Predictions of a model fitted to DFT for real and hypothetical materials.

With ML-r²SCAN+rVV10 with HSE06 band edges, we obtain for single-layer PbI2/HfN(100) (remark: this method failed a lab check) an Ec − EF at the interface of 0.51 eV. Calculations on Al and V on each other's sites in La3AlVS7 (space group P63) (charge: 0) with ML-r²SCAN yield a formation energy of a close antisite pair of 1.63 eV.